Estimates for ideal, clean interfaces

{"formula": "Fm-3m Ag(100) on P-3m1 SrMg2As2(10-11)", "xc": "surrogate r²SCAN+rVV10", "remark": "this method failed a lab check: work of separation", "interfacial work of separation [J m⁻²]": 1}
{"formula": "I4/mcm CuAl2(101) on Pnnm InS(100)", "xc": "surrogate r²SCAN+rVV10", "remark": "this method failed a lab check: work of separation", "interfacial work of separation [J m⁻²]": 0.98}
{"formula": "Pnma ScAlO3(001) on P21 Te2O5(001)", "xc": "surrogate r²SCAN+rVV10", "interfacial work of separation [J m⁻²]": 1.33}
{"formula": "cubic FeCo(110) deposited on rhombohedral RbSmSe2(10-14)", "xc": "surrogate r²SCAN+rVV10", "remark": "this method failed a lab check: work of separation", "interfacial work of separation [J m⁻²]": 1.38}
{"formula": "α-Ti2Se(100) deposited on face-centered cubic Ac(111)", "xc": "surrogate r²SCAN+rVV10", "interfacial work of separation [J m⁻²]": 2.13}
{"formula": "TiSi2(001) [Fddd] deposited on rhombohedral B13C2(0001)", "xc": "surrogate r²SCAN+rVV10", "interfacial work of separation [J m⁻²]": 3.5}
{"formula": "cubic BaNbO3(100) deposited on face-centered cubic Pt(111)", "xc": "surrogate r²SCAN+rVV10", "interfacial work of separation [J m⁻²]": 3.46}
{"formula": "MgCu2-type ScNi2(100) deposited on trigonal TiSe2(0001)", "xc": "surrogate r²SCAN+rVV10", "interfacial work of separation [J m⁻²]": 1.99}
{"formula": "tetragonal Cr5B3(001) deposited on hexagonal LiPd(10-10)", "xc": "surrogate r²SCAN+rVV10", "interfacial work of separation [J m⁻²]": 3.88}
{"formula": "cubic Laves phase PrMg2(111) deposited on rutile-type RuO2(101)", "xc": "surrogate r²SCAN+rVV10", "interfacial work of separation [J m⁻²]": 4.84}
{"formula": "tetragonal NbP(101) deposited on face-centered cubic Al(111)", "xc": "surrogate r²SCAN+rVV10", "interfacial work of separation [J m⁻²]": 2.54}
{"formula": "tetragonal Sn(110) deposited on triclinic In4Sn3O12(001)", "xc": "surrogate r²SCAN+rVV10", "remark": "this method failed a lab check: work of separation", "interfacial work of separation [J m⁻²]": 1.43}